Learned estimates of DFT results for materials that may not exist

At the ML-r²SCAN+rVV10 level, SnBe4SrO7 (space group P63mc, No. 186) shows a static permittivity of 10.6.
According to ML-r²SCAN+rVV10, P63mc CdSe (10-10)/P-3m1 Tm2O2S (0001) (remark: this method failed a lab check) has a work of separation of 0.46 J/m².
At the ML-r²SCAN+rVV10 with HSE06 band edges level, Zn (0001) on top of Al2SiO5 (101) shows an electron barrier of 2.52 eV.
According to ML-r²SCAN+rVV10, I41/amd Sn (101)/F-43m AlAs (100) (remark: this method failed a lab check) has a work of separation of 1.18 J/m².
At the ML-DFT (r2SCAN) level, the Cs3NdP2O8 (10-1) surface (space group P21/m, No. 11) (remark: 4f levels left out) shows an ionization potential of 4.43 eV.
At the ML-r²SCAN+rVV10 level, F-43m ZnSe (100)/P-4m2 Ga2AsP (100) [zincblende (110)], coincidence cell 2 (remark: this method failed a lab check) shows a work of separation of 0.91 J/m².
At the ML-DFT (r2SCAN) level, Sc3GeRu4 (space group P4/mmm, No. 123) shows an estimated band gap of 0.00 eV.
At the ML model of the study of a defect (r²SCAN+rVV10, against HSE06's band edges) level, the Cl_Se defect in GaNa3Se3 (space group P21/c, No. 14) (remark: further charges may be stable) shows a defect's formation energy in mid-gap, under the growth that favours it of 0.88 eV.
According to ML-r²SCAN+rVV10 with HSE06 band edges, Pt3Sn (111) on top of Pb-terminated PbTiO3 (100) has an electron barrier of 1.79 eV.
According to ML-r²SCAN with HSE06's shift, amorphous Sb29As9Te36Se26 (remark: a learned potential made the glass; this method failed a lab check) has an estimated Tauc gap of 0.85 eV.
According to ML-r²SCAN with HSE06 band edges, the W_O defect in In2Sr2O5 (space group C2/m, No. 12) (remark: further charges may be stable) has a transition level above valence band (+1/0) of 2.69 eV.
At the ML-DFT (r2SCAN) level, EuC2O2N2 (space group R3c, No. 161) shows a shear modulus of 18.2 GPa.
According to ML-r²SCAN+rVV10, glassy Ti0.45Ca0.4P0.15O1.675 (remark: a learned potential made the glass) has a density of 3.35 g/cm³.
According to an ML model of an optimally tuned hybrid with spin-orbit coupling, Bi3Sb9Se16Br4 (space group P1, No. 1) has an estimated band gap of 1.41 eV.
At the ML-hybrid DFT (HSE06) level, the V_O defect in LaOH (space group R-3m, No. 166) (remark: further charges may be stable) shows a transition level above valence band (+1/0) of 3.56 eV.
At the ML-r²SCAN with HSE06 band edges level, the V_As defect in AlZnAsSe (space group R3m, No. 160) (remark: further charges may be stable) shows a transition level above valence band (0/-1) of 1.40 eV.
At the ML-DFT (r2SCAN) level, PtMo3Fe2Mn2 (space group P4/mmm, No. 123) shows a shear modulus of 81 GPa.
At the ML-DFT (r2SCAN) level, the Mg3SnC4O12 (0001) surface (space group R32, No. 155) (from the bulk band edges) shows an ionization potential of 6.02 eV.
At the ML-DFT (r2SCAN) level, Ca7Si12Ge4Pd16O (space group P-6, No. 174) shows a bulk modulus of 118 GPa.
According to ML-hybrid DFT (HSE06), the (110) surface of ScMn3Bi4AuO13 (space group C2/c) (from the bulk band edges) has an ionization potential of 4.91 eV.
According to ML-DFT (r2SCAN), the (211) surface of ScPd3 (space group Pm-3m) has a surface energy of 1.84 J/m².
At the ML-DFT (r2SCAN) level, amorphous SiO2/HfO2 with an oxide layer of 50% Li and 50% Sc (remark: a learned potential made the glass; this method failed a lab check; the HfO2 is largely crystalline) shows a threshold shift of -0.590 V.
According to ML-DFT (r2SCAN), melt-quenched amorphous B11Co17Fe61Hf11 (remark: a learned potential made the glass) has a density of 8.97 g/cm³.
At the ML-hybrid DFT (HSE06) level, WInN3 (space group P21/m, No. 11) shows an electronic permittivity of 6.45.
According to ML-r²SCAN+rVV10, the (01-15) surface of Rh3Pd2 (space group R-3m) has a work function of 5.20 eV.
At the ML-HSE06 + SOC level, the In0.1875Al0.8125N–In0.125Al0.25Ga0.625N heterointerface (substrate: In0.0625Al0.9375N(10−10)) (remark: this method failed a lab check) shows an electron barrier from the first layer into the second of -0.34 eV.
According to ML-r²SCAN on a learned potential's paths, Ca vacancy hopping in Ca3LaC2N4F5 (space group Cm, No. 8) (ion charge: 2, path: the easiest) has a migration barrier of 0.92 eV.
At the ML-DFT (r2SCAN) level, Ca2Si5N8 (space group Cc, No. 9) (remark: without LO-TO splitting) shows a top optical phonon of 1125 cm⁻¹.
According to ML-r²SCAN+rVV10, melt-quenched amorphous Hf-Ta-Zr-O (cation ratio Hf:Ta:Zr = 70:23:7) (remark: a learned potential made the glass) has a formation energy of -3.56 eV/atom.
At the ML-DD-RSH-CAM level, the Sb_Te defect in GaBe2AgTe4 (space group I-42m, No. 121) (remark: further charges may be stable) shows a transition level above valence band (0/-1) of 0.61 eV.
At the ML-DFT (r2SCAN) level, PuCaBaGe2O10 (space group C2/m, No. 12) shows a hole mass of 7.2 m_e.
According to ML-DFT (r2SCAN), Rh4Ru2NiFe2Y (space group Immm, No. 71) has an energy of formation of -0.17 eV per atom.